Properties predicted by machine learning for possibly hypothetical materials (not simulated directly)

the SnCPH$_3$O$_3$ bilayer was studied in ML-r2SCAN+rVV10 (remark: this method failed a lab check), where its work of separation equals 0.205 J m⁻².
Within ML-r2SCAN+rVV10, the NbTe$_2$Cl$_2$ bilayer (remark: this method failed a lab check) is found to have a work of separation of 0.247 J m⁻².
the ThTe$_3$ bilayer was studied in ML-r2SCAN+rVV10 (remark: this method failed a lab check), where its work of separation equals 0.294 J m⁻².
Within ML-r2SCAN+rVV10, the SnP$_2$S$_6$ bilayer (remark: this method failed a lab check) is found to have a work of separation of 0.245 J m⁻².